Surrogate-model predictions

| Formula | Symmetry | System | Method | Result |
|---|---|---|---|---|
| SiC | - | interstitial In atoms with charge +1, 4H | ML-r2SCAN | migration enthalpy 2.24 eV |
| bixbyite In2O3 | - | interstitially diffusing Mo, q = +4 | ML-predicted r2SCAN | migration barrier 1.68 eV |
| SrTiO3 | I4/mcm | Te on the O site paired with a O vacancy with charge +2, tetragonal | ML-predicted HSE06 | migration barrier 1.59 eV |
| zinc-blende AlAs | - | Se_As–V_As pair carrying total charge 0 | ML-r2SCAN | activation energy for migration 3.15 eV |
| InP | - | Nb interstitial in the +2 charge state, zinc-blende | estimated r2SCAN | migration barrier 1.52 eV |
| Al2O3 | C2/m | interstitial Ga diffusion, θ-phase, charge -1 | ML-estimated r2SCAN | migration barrier 0.45 eV |